Predictions of a model fitted to DFT for known or invented materials (not calculations).

## Ba3YHo4InPo2S10 (P-1)
ML-DFT-HSE06 results
electronic contribution to the dielectric constant: 6.22

## Ac3TaO7 (P2_1)
ML-DFT-r2SCAN results
r2SCAN high-frequency relative permittivity: 4.19

## Zr2O(PO4)2 (C2/m)
ML-DFT-r2SCAN results
electronic contribution to the dielectric constant: 3.21

## K5Er4Si4O16F (I-4)
ML-DFT-r2SCAN results
electronic contribution to the dielectric constant: 3.06

## CuMgZnInSe4 (Pmn2_1)
ML-DFT-r2SCAN results
r2SCAN high-frequency relative permittivity: 6.99

## ZrNO4 (P21/m)
ML-DFT-r2SCAN results
r2SCAN high-frequency relative permittivity: 3.64

## Ra3SrCa2W2O12 (P1)
ML-DFT-r2SCAN results
electronic contribution to the dielectric constant: 4.19

## BaSrCaP2 (Cmc2_1)
ML-DFT-HSE06 results
electronic contribution to the dielectric constant: 6.65